Estimates, from a fitted model

Columns: ML-estimated formation energy [eV per atom]; ML-estimated compression modulus [GPa]; ML-estimated volume per atom V₀ [Å³]
GdAl3Cl12 (P3112) | -2.0, 14.1, 28.7
Rb2KLuCl6 | -2.5, 18.5, 32.3
Li2S5 (Pnma) | -0.64, 20.1, 19.85
Na5FeWO7 | -2.0, 76, 12.22
Ca2PrOF5 | -4.1, 90, 13.85
SmRu | -0.28, 104, 20.9
Dy4MgCo | -0.18, 53, 26.1
LaAl0.73Co4.27 | -0.19, 106, 15.01
CaNaN (Pnma) | -0.54, 64, 16.86
Hf3Ag5 | -0.11, 121, 18.59
Sm2Hf2O7 | -3.8, 175, 13.51
Ce2DyRe2Zn4 | -0.32, 90, 20.0
Rb2ZnI4 | -1.3, 10.2, 44.2
RuSiO4 | -2.1, 158, 10.44
La3InO6 | -3.3, 126, 16.39
Na4SiTe4 | -0.8, 18.3, 31.5